{"formula": "Co(0001)/1L antimonene contact", "xc": "ML-r2SCAN+rVV10", "unrelaxed work of separation [J/m²]": 1.45}
{"formula": "NiAl(110)/1L GeSe contact", "xc": "ML-r2SCAN+rVV10", "unrelaxed work of separation [J/m²]": 1.50}
{"formula": "monolayer MoSSe (S side down) on Ga(010)", "xc": "ML-r2SCAN+rVV10", "unrelaxed work of separation [J/m²]": 0.52}
{"formula": "HfTe2/1L InSe contact", "xc": "ML-r2SCAN+rVV10", "unrelaxed work of separation [J/m²]": 0.26}
{"formula": "Ag(111)/1L PdS2 contact", "xc": "ML-r2SCAN+rVV10", "unrelaxed work of separation [J/m²]": 0.78}
{"formula": "Ti(10-11)/1L MoSSe (S side down) contact", "xc": "ML-r2SCAN+rVV10", "unrelaxed work of separation [J/m²]": 4.20}
{"formula": "As(01-12)/1L α-In2Se3 (octahedral In down) contact", "xc": "ML-r2SCAN+rVV10", "unrelaxed work of separation [J/m²]": 0.35}
{"formula": "Ir(100)/1L PbI2 contact", "xc": "ML-r2SCAN+rVV10", "unrelaxed work of separation [J/m²]": 1.65}
{"formula": "Au(111)/1L GeS contact", "xc": "ML-r2SCAN+rVV10", "unrelaxed work of separation [J/m²]": 0.82}
{"formula": "Bi(0001)/1L ZrS2 contact", "xc": "ML-r2SCAN+rVV10", "unrelaxed work of separation [J/m²]": 0.35}
{"formula": "Pd(100)/1L SnSe2 contact", "xc": "ML-r2SCAN+rVV10", "unrelaxed work of separation [J/m²]": 2.59}
{"formula": "Rh(111)/1L PtS2 contact", "xc": "ML-r2SCAN+rVV10", "unrelaxed work of separation [J/m²]": 2.00}
{"formula": "PtTe/1L WSSe (S side down) contact", "xc": "ML-r2SCAN+rVV10", "unrelaxed work of separation [J/m²]": 0.33}
{"formula": "monolayer ZrSe3 on Pd(110)", "xc": "ML-r2SCAN+rVV10", "unrelaxed work of separation [J/m²]": 2.03}
{"formula": "IrTe2/1L MoSi2N4 contact", "xc": "ML-r2SCAN+rVV10", "unrelaxed work of separation [J/m²]": 0.29}
{"formula": "monolayer ZrSe3 on CuZn(110)", "xc": "ML-r2SCAN+rVV10", "unrelaxed work of separation [J/m²]": 1.11}
{"formula": "TiTe2/1L WSi2N4 contact", "xc": "ML-r2SCAN+rVV10", "unrelaxed work of separation [J/m²]": 0.28}
{"formula": "monolayer MoSSe (S side down) on TiTe2", "xc": "ML-r2SCAN+rVV10", "unrelaxed work of separation [J/m²]": 0.28}
{"formula": "monolayer Bi2Se3 on VTe2", "xc": "ML-r2SCAN+rVV10", "unrelaxed work of separation [J/m²]": 0.26}
{"formula": "Pd(110)/1L BiOCl contact", "xc": "ML-r2SCAN+rVV10", "unrelaxed work of separation [J/m²]": 0.83}
{"formula": "monolayer SnO on AuAl2(111)", "xc": "ML-r2SCAN+rVV10", "unrelaxed work of separation [J/m²]": 0.81}
{"formula": "monolayer MoS2 on V(110)", "xc": "ML-r2SCAN+rVV10", "unrelaxed work of separation [J/m²]": 2.55}
{"formula": "Mg(0001)/1L ZrS3 contact", "xc": "ML-r2SCAN+rVV10", "unrelaxed work of separation [J/m²]": 2.63}
{"formula": "Cu3Au(111)/1L PtSe2 contact", "xc": "ML-r2SCAN+rVV10", "unrelaxed work of separation [J/m²]": 1.06}